# Learned estimates of DFT results

* hexagonal Ho1 Ni2 Rh3 [P6/mmm, No. 191]: ML-r²SCAN Im ε_inter at ħω = 3 eV 13.7
* orthorhombic Ca4 Sc3 Sr1 Zn4 [Pnma, No. 62]: ML-r²SCAN Im ε_inter at ħω = 3 eV 6.29
* Pd8As2Si [C2/m]: ML-r²SCAN Im ε_inter at ħω = 3 eV 11.6
* cubic Ag1 Hf7 [Fm-3m, No. 225]: ML-r²SCAN Im ε_inter at ħω = 3 eV 11.3
* hexagonal Ge6 Ni6 Y1 [P6/mmm, No. 191]: ML-r²SCAN Im ε_inter at ħω = 3 eV 15.1
* tetragonal Ga2 Sn2 Ti1 [P4/mmm, No. 123]: ML-r²SCAN Im ε_inter at ħω = 3 eV 22.3
* orthorhombic Ga1 Pd2 Sr1 [Pnma, No. 62]: ML-r²SCAN Im ε_inter at ħω = 3 eV 9.1
* orthorhombic Al1 Ga1 Ni1 [Pnma, No. 62]: ML-r²SCAN Im ε_inter at ħω = 3 eV 13.6